Estimated by a model fitted to DFT

* Mo (100) (Im-3m) on an AlGaAs2 (112) (P-4m2) [zincblende (110)] substrate: estimated r2SCAN+rVV10 (remark: this method failed a lab check: work of separation) ideal work of separation (W_sep) 3.26 J/m2
* NdSe (100) (Fm-3m) on a CaCl2 (010) (Pnnm) substrate: estimated r2SCAN+rVV10 (remark: this method failed a lab check: work of separation) ideal work of separation (W_sep) 0.57 J/m2
* Im-3m Nb(100) on P63/mmc Os(10-10): estimated r2SCAN+rVV10 ideal work of separation (W_sep) 5.59 J/m2
* MoO2 (100) (P21/c) on a Pt2Si (101) (I4/mmm) substrate: estimated r2SCAN+rVV10 ideal work of separation (W_sep) 1.11 J/m2